ML-HSE06 predicts that the (11-1) surface of AsO2 (space group C2/c) (from the bulk band edges) has an IP of 7.85 eV.
ML-r2SCAN+rVV10 with HSE06 band edges predicts that Cd vacancy in AgCdAlTe3 (space group Cm) (remark: further charges may be stable) has a trap level Et − Ev (0/-1) of 0.09 eV.
ML-HSE06+SOC gives the MgS1−xSex (x = 0.0625)–In0.4375Al0.1875Ga0.375As0.875Sb0.125 heterointerface grown on GaAs(001) (remark: this method failed a lab check) a conduction band offset (In0.4375Al0.1875Ga0.375As0.875Sb0.125 relative to MgS0.9375Se0.0625) of -0.66 eV.
ML-r2SCAN on a learned potential's paths gives vacancy-mediated Cu self-diffusion in YCuIn (space group P-62m) (path: the easiest) an E_mig of 1.30 eV.